Ta(110) on Mo2C(110) (ζ-Fe2N structure) by ML-r²SCAN+rVV10 (remark: this method failed a lab check) → work of separation (WoS) 4.9 J/m^2
Re (0001) on top of TiN (001) by ML-r²SCAN+rVV10 (remark: this method failed a lab check) → work of separation (WoS) 2.8 J/m^2
CuZn (110) on top of Nb₂C (0001) by ML-r²SCAN+rVV10 (remark: this method failed a lab check) → work of separation (WoS) 4.0 J/m^2
CuAu (101) on top of PdSi (111) by ML-r²SCAN+rVV10 (remark: this method failed a lab check) → work of separation (WoS) 2.5 J/m^2
Pd (001) on top of Ni₂B (101) by ML-r²SCAN+rVV10 (remark: this method failed a lab check) → work of separation (WoS) 4.1 J/m^2
Mg (0001) on top of MgB-terminated MgB₂ (101̄4) by ML-r²SCAN+rVV10 (remark: this method failed a lab check) → work of separation (WoS) 1.6 J/m^2
Ir(111) on TaN-ended Ta2N(−12−11) (ε-Fe2N structure) by ML-r²SCAN+rVV10 (remark: this method failed a lab check) → work of separation (WoS) 5.3 J/m^2
K (110) on top of MoB₂ (011̄2) by ML-r²SCAN+rVV10 (remark: this method failed a lab check) → work of separation (WoS) 1.3 J/m^2
V (110) on top of layered boron nitride-type BN (0001) by ML-r²SCAN+rVV10 (remark: this method failed a lab check) → work of separation (WoS) 0.9 J/m^2
CuPd(110) on TaN(11−20) (ε-TaN structure) by ML-r²SCAN+rVV10 (remark: this method failed a lab check) → work of separation (WoS) 2.3 J/m^2
Ir (001) on top of WSi₂ (110) by ML-r²SCAN+rVV10 (remark: this method failed a lab check) → work of separation (WoS) 5.6 J/m^2
Zn (0001) on top of VN (110) by ML-r²SCAN+rVV10 (remark: this method failed a lab check) → work of separation (WoS) 2.0 J/m^2
Ni (001) on top of VB (111) by ML-r²SCAN+rVV10 (remark: this method failed a lab check) → work of separation (WoS) 5.1 J/m^2
Au (111) on top of Sn-terminated Ti₂SnC (0001) by ML-r²SCAN+rVV10 (remark: this method failed a lab check) → work of separation (WoS) 1.9 J/m^2
Pb (001) on top of S-terminated Ti₂SC (0001) by ML-r²SCAN+rVV10 (remark: this method failed a lab check) → work of separation (WoS) 1.0 J/m^2
Co (0001) on top of Al-terminated Ti₂AlC (0001) by ML-r²SCAN+rVV10 (remark: this method failed a lab check) → work of separation (WoS) 3.8 J/m^2
Ag(111) on HfSi(210) (FeB structure) by ML-r²SCAN+rVV10 (remark: this method failed a lab check) → work of separation (WoS) 2.1 J/m^2
NiAl (110) on top of MoN (0001) by ML-r²SCAN+rVV10 (remark: this method failed a lab check) → work of separation (WoS) 3.0 J/m^2
Ru(0001) on TaN-ended Ta2N(11−21) (ε-Fe2N structure) by ML-r²SCAN+rVV10 (remark: this method failed a lab check) → work of separation (WoS) 5.0 J/m^2
Al(111) on Sn-ended Ti2SnC(0001) (211 MAX structure) by ML-r²SCAN+rVV10 (remark: this method failed a lab check) → work of separation (WoS) 1.7 J/m^2
Ni (001) on top of LaScO₃ (010) by ML-r²SCAN+rVV10 (remark: this method failed a lab check) → work of separation (WoS) 1.8 J/m^2
Cd (0001) on top of Sn-terminated SrSnO₃ (010) by ML-r²SCAN+rVV10 (remark: this method failed a lab check) → work of separation (WoS) 1.0 J/m^2
TiN (001) on top of zinc blende-type SiC (110) by ML-r²SCAN+rVV10 (remark: this method failed a lab check) → work of separation (WoS) 1.8 J/m^2
Na(110) on Pd-ended PdCoO2(0001) (delafossite structure) by ML-r²SCAN+rVV10 (remark: this method failed a lab check) → work of separation (WoS) 2.7 J/m^2